Surrogate-model predictions

ML-predicted HSE06 predicts that Li on Al's site next to Sr on Al's site in α-Al2O3 has a binding energy associated with Li_Al(+1) + Sr_Al(+1) → Li_Al–Sr_Al(+2) of 1.63 eV. surrogate HSE06 predicts that the nearest-neighbour pair of Be occupying one In site and a single In vacancy in bixbyite In2O3 (remark: shallow levels aren't counted) has an energy of the +1/0 transition above the valence band top of 1.1 eV. surrogate HSE06 gives the Mo_C-V_Si pair in 4H-SiC a binding energy, neutral complex from neutral partners of 6.28 eV. ML-predicted HSE06 predicts that Br on N's site next to In on Al's site in wurtzite AlN (P63mc) (remark: shallow levels aren't counted) has a transition level above valence band (+2/0) of 4.14 eV.